Output of a DFT surrogate.

| Crystal | Space group | System | Functional | Remark | Result |
|---|---|---|---|---|---|
| Ce-In-Ag compound Ce3In2Ag | No. 123 | - | ML-DFT (r2SCAN) | - | estimated band gap 0.00 eV |
| LaSn4Te2 | P-3m1 | (0001) surface | ML-DFT (r2SCAN) | - | work function 6.00 eV |
| ZnAl3GeN5 | Pmn21 | (100) surface | ML-DFT (r2SCAN) | - | surface energy 2.22 J/m² |
| GeKN3 | No. 194 | - | ML-r²SCAN, with HSE06's ε∞ | - | static permittivity 8.5 |
| a-HfO2/largely disordered HfSr interface, with 4.5 interfacial O atoms per nm² | - | - | ML-DFT (r2SCAN) | a learned potential made the glass; this method failed a lab check | effective work function 3.30 eV |
| a-HfSiO4/crystalline HfWC2 interface, with 2 interfacial O atoms per nm² | - | - | ML-DFT (r2SCAN) | a learned potential made the glass | unrelaxed work of separation 2.38 J/m² |
| Au2Cd3Cu4Ge2S12Sn(101) slab | No. 112 | - | ML-r²SCAN+rVV10 | - | surface energy 0.55 J/m² |
| barium aluminum telluride BaAl4Te7 | No. 7 | - | ML-r²SCAN+rVV10 | - | energy of formation -0.80 eV per atom |
| Cs3IS | No. 63 | - | ML-hybrid DFT (HSE06) | - | estimated band gap 2.80 eV |
| Sn3S5 | P-1 | at 300 K | ML-DFT (r2SCAN) | - | isotopically pure lattice thermal conductivity 1.11 W/(m K) |
| In | No. 191 | single platinum impurity atom | ML-DFT (r2SCAN) | - | heat of solution from its element -0.58 eV |
| SrSi–ZnO(10-10) interface | - | - | ML-DFT (r2SCAN) | - | interface energy -2.08 J/m² |
| AsNb6S6Se(001) slab | No. 6 | - | ML-DFT (r2SCAN) | - | work function 5.58 eV |
| amorphous Ta68Ca32 oxide | - | - | ML-DFT (r2SCAN) | a learned potential made the glass | static dielectric constant 16.5 |
| calcium lead oxide Ca2PbO4 | No. 62 | (100) surface plane, from the bulk band edges | ML-hybrid DFT (HSE06) | - | ionization potential 5.64 eV |
| MgCdMnO4 | C2/c | - | ML-r²SCAN+U | - | hole mass 2.84 m_e |
| copper nickel telluride Cu3NiTe4 | No. 121 | - | ML-r²SCAN+rVV10 | - | bulk modulus 67 GPa |
| silver nickel selenide AgNi5Se8 | No. 216 | - | ML-hybrid DFT (HSE06) | - | estimated band gap 0.00 eV |
| V4Cu5Si | P-1 | (02-1) surface | ML-DFT (r2SCAN) | - | work function 4.51 eV |
| GeSSeSn | No. 147 | - | ML-DFT (r2SCAN) | - | mean electron mass 0.36 electron masses |
| terbium zinc germanide Tb2ZnGe3 | No. 62 | - | ML-DFT (r2SCAN) | - | plasma frequency 1.87 eV |
| MoB(001) [I4_1/amd] on CuI(111)A [F-43m] | - | - | ML-r²SCAN+rVV10 with HSE06 band edges | this method failed a lab check | electron barrier 1.68 eV |
| C–H glass (36 at.% C and 64 at.% H, ρ = 2.481 g/cm³) | - | - | ML-r²SCAN+rVV10 | a learned potential made the glass | formation energy 0.03 eV/atom |
| AsSbSe | No. 62 | at a temperature of 300 K | ML-r²SCAN+rVV10 | - | isotopically pure lattice thermal conductivity 2.70 W/(m K) |